Surrogate-model predictions

| compound | space group | case | functional | remark | result |
|---|---|---|---|---|---|
| HfO4Zr | Pc, monoclinic | nitrogen-carbon pair (N_O–C_i), modeled as an ordered alloy | ML-predicted HSE06 | shallow levels aren't counted | (7+/3+) CTL above the VBM 0.97 eV |
| wurtzite BeO | - | hafnium-fluorine pair (Hf_Be–F_i) | ML-estimated HSE06 | shallow levels aren't counted | (2+/+) CTL above the VBM 0.56 eV |
| cubic diamond (C) | - | beryllium-beryllium pair (BeC–BeC) | surrogate HSE06 | shallow levels aren't counted | (2−/3−) CTL above the VBM 4.95 eV |
| diamond cubic Si | Fd-3m | As on Si's site next to interstitial Cr | ML-estimated HSE06 | shallow levels aren't counted | (+/0) CTL above the VBM 1.1 eV |
| beta-N4Si3 | - | calcium-beryllium pair (Ca_Si–Be_i) | ML-predicted HSE06 | shallow levels aren't counted | (+/0) CTL above the VBM 0.72 eV |
| wurtzite GaN | P63mc, hexagonal | phosphorus-potassium pair (P_N–K_i) | ML-HSE06 | - | binding energy of the complex (energy released on pairing) for Fermi energy at the conduction band edge 0.18 eV |
| 4H-SiC | P63mc | Ga on C's site next to Si on C's site | ML-predicted HSE06 | - | binding energy of the complex (energy released on pairing) for Ga_C (q = +1) + Si_C (q = 0) ⇌ (Ga_C–Si_C) (q = +1) 0.93 eV |
| bixbyite O3Sc2 | Ia-3, cubic | Ta_i migration, q = +2 | ML-r²SCAN | - | migration barrier 2.33 eV |
| monoclinic O2Zr | - | rhenium-yttrium pair (ReZr–YZr) | ML-predicted HSE06 | - | binding energy of the complex (energy released on pairing) for Fermi energy at the conduction band edge -0.31 eV |
| N2OSi2 | Cmc21, orthorhombic | nitrogen-titanium pair (NO–TiSi) | surrogate HSE06 | shallow levels aren't counted | (0/−) CTL above the VBM 2.02 eV |
| zinc-blende ZnSe | F-43m | Ga on Zn's site next to Si on Se's site | surrogate HSE06 | - | binding energy of the complex (energy released on pairing) for Fermi energy at mid-gap 1.14 eV |
| baddeleyite-type HfO2 | - | sulfur-chromium pair (S_O–Cr_i) | estimated HSE06 | - | binding energy of the complex (energy released on pairing) for neutral defects 0.62 eV |
| wurtzite OZn | - | yttrium-iron pair (Y_Zn–Fe_i) | ML-HSE06 | shallow levels aren't counted | (3+/2+) CTL above the VBM 0.76 eV |
| alpha-OSn | - | copper-hydrogen pair (Cu_i–H_i) | ML-predicted HSE06 | - | binding energy of the complex (energy released on pairing) for Cu_i (q = +1) + H_i (q = +1) ⇌ (Cu_i–H_i) (q = +2) -0.04 eV |
| MgO | Fm-3m, cubic | barium-carbon pair (BaMg–CO) | ML-estimated HSE06 | - | binding energy of the complex (energy released on pairing) for Ba_Mg (q = 0) + C_O (q = +6) ⇌ (Ba_Mg–C_O) (q = +6) 1.63 eV |
| θ-Al2O3 | - | arsenic-gallium pair (AsO–GaAl) | ML-predicted HSE06 | shallow levels aren't counted | (0/−) CTL above the VBM 3.15 eV |